Surrogate-model predictions

| compound | functional | remark | work of separation W_sep [J/m2] |
|---|---|---|---|
| bcc Nb(111)/cubic GaAs(110) interface | surrogate r2SCAN+rVV10 | this method failed a lab check: work of separation | 3.1 |
| hexagonal YCu5(11-21)/cubic HoTl(111) interface | surrogate r2SCAN+rVV10 | - | 2.5 |
| P63/mmc Mg(0001) on F-43m GaP(110) | surrogate r2SCAN+rVV10 | this method failed a lab check: work of separation | 1.2 |
| hexagonal ZrB2(10-11)/tetragonal Ba2HfS4(001) interface | surrogate r2SCAN+rVV10 | this method failed a lab check: work of separation | 1.2 |
| hexagonal Ru(10-11)/orthorhombic ScGe2(010) interface | surrogate r2SCAN+rVV10 | - | 4.5 |
| cubic YbHg(111)/CsCl-type TmTl(111) interface | surrogate r2SCAN+rVV10 | - | 2.4 |
| bcc Li(110)/monoclinic AlNbO4(001) interface | surrogate r2SCAN+rVV10 | this method failed a lab check: work of separation | 1.1 |
| fcc Pd(111)/bcc Nb(110) interface | surrogate r2SCAN+rVV10 | - | 5 |
| bcc Nb(110)/cubic K2PtCl6(100) interface | surrogate r2SCAN+rVV10 | this method failed a lab check: work of separation | 0.8 |
| orthorhombic ZrPtGe(101)/rhombohedral Al6Ge5(10-11) interface | surrogate r2SCAN+rVV10 | this method failed a lab check: work of separation | 2.5 |
| P63/mmc Zr2InN(10-10) on I-42d CuGaS2(101) | surrogate r2SCAN+rVV10 | this method failed a lab check: work of separation | 1.3 |
| orthorhombic Nb2B3(010)/cubic NaF(100) interface | surrogate r2SCAN+rVV10 | this method failed a lab check: work of separation | 1.1 |
| Pm-3m Fe4N(100) on Fm-3m CsH(110) | surrogate r2SCAN+rVV10 | this method failed a lab check: work of separation | 0.6 |
| cubic VH2(111)/orthorhombic Ru2Si(001) interface | surrogate r2SCAN+rVV10 | - | 3 |
| cubic Ge(110)/antifluorite Na2Te(110) interface | surrogate r2SCAN+rVV10 | - | 0.7 |
| I4/mcm W5Si3(101) on Pm-3m Sr3BiN(110) | surrogate r2SCAN+rVV10 | this method failed a lab check: work of separation | 1.4 |